{"formula": "Ac4 Bi2 S1 Te1", "sg": "Imma", "xc": "ML-r2SCAN+rVV10", "plasma frequency [eV]": 3.0}
{"formula": "Ba8Mg3In12Te", "sg": "Fmmm", "xc": "ML-r2SCAN meta-GGA", "plasma frequency [eV]": 1.8}